Predictions of a model fitted to DFT for real and hypothetical materials (not first-principles results)

With ML-r²SCAN+rVV10, we obtain for CdCl2 in P3m1 an effective mass of electrons of 0.39 m_e.
With ML-DFT (r2SCAN), we obtain for trigonal ZrGa2Ca3O8 in P-3m1 a hole effective mass m_h* of 3.5 m_e.
Calculations on SiSe2Te6 (2L) with ML-r²SCAN+rVV10 (remark: this method failed a lab check) yield a work of separation W_sep of 0.324 J/m2.
With ML-r²SCAN+rVV10, we obtain for monoclinic Mg3TeO6 in P21/m a formation energy from the elements of -2.35 eV/atom.
With ML-DFT (r2SCAN), we obtain for tetragonal SnLuO3Br in P-4m2 an effective mass of electrons of 0.35 m_e.
Calculations on a LaZn/Ge(110) Schottky contact with ML-r²SCAN with HSE06 band edges (remark: this method failed a lab check) yield an n-type Schottky barrier of 0.60 eV.
With ML-r²SCAN+rVV10, without spin-orbit coupling, averaged at 300 K, over all directions, we obtain for orthorhombic BiAsS4 in Ibca an average effective mass of holes of 1.85 m_e.
Calculations on Sr vacancy diffusion in hexagonal U3SrSe4 in P63/mmc (path: the easiest) with ML-r²SCAN+rVV10 on a learned potential's paths yield a migration barrier of 1.18 eV.